Values estimated by a neural network for real and hypothetical materials (not simulated directly)

Formula, Symmetry, Method, Shear modulus G [GPa]
CuNiPd, Pmmn, ML-r2SCAN, 62